Surrogate-model predictions

- β-Ga2O3 (space group C2/m), C on O's site next to P on O's site: ML-HSE06 (remark: shallow levels aren't counted) transition level (+1/-1) above Ev 2.83 eV
- α-Al2O3 (space group R-3c), Be on Al's site next to C on O's site: estimated HSE06 (remark: shallow levels aren't counted) triple acceptor level (-2/-3) above Ev 5.41 eV